monoclinic YMgMnAl11Cu2 in P2_1 by ML-r2SCAN -> interband part of Im ε(ω) at a photon energy of 3 eV 19
trigonal SrGeSi4 in P-3m1 by ML-r2SCAN -> interband part of Im ε(ω) at a photon energy of 3 eV 19